Estimated by a model fitted to DFT

Formula, Space group, System, Functional, Result
2H-MoS2, P63/mmc, C_Mo-Nb_Mo complex, surrogate HSE06, charge-neutral pair binding energy 0.12 eV
BN, F-43m, substitutional F on the N sublattice next to substitutional W on the B sublattice, estimated HSE06, charge-conserving binding energy for F_N(-2) + W_B(-1) → F_N–W_B(-3) 3.8 eV
wurtzite GaN, -, vacancy of Ga next to interstitial N, ML-predicted HSE06, binding energy (positive if they attract) (v_Ga(-2) + N_i(0) → v_Ga–N_i(-2)) 3.19 eV
2H-WSe2, -, 1NN complex of substitutional Al on the W site with a single Lu atom replacing W, ML-estimated HSE06, binding energy (positive if they attract) (Al_W(0) + Lu_W(0) → Al_W–Lu_W(0)) 1.14 eV
wurtzite ZnO, -, complex of a single Li interstitial and Cl occupying one O site at nearest-neighbour separation, ML-estimated HSE06, binding energy (positive if they attract) (Cl_O(+1) + Li_i(+1) → Cl_O–Li_i(+2)) -0.43 eV
3C-GaP, -, As_Ga-Ca_Ga pair, ML-estimated HSE06, reaction energy gain for As_Ga(+1) + Ca_Ga(-1) → As_Ga–Ca_Ga(0) 0.54 eV
cuprite Cu2O, -, nearest-neighbour configuration of Ga at a site normally held by Cu and the Mg_Cu substitutional defect, surrogate HSE06, binding energy for Ga_Cu(0) + Mg_Cu(+1) → Ga_Cu–Mg_Cu(+1) 0.31 eV
alpha-quartz SiO2, P3221, Br atom occupying an O site paired with a Hf atom occupying a Si site, estimated HSE06, binding energy (attraction positive) for Br_O(-1) + Hf_Si(0) → Br_O–Hf_Si(-1) 0.82 eV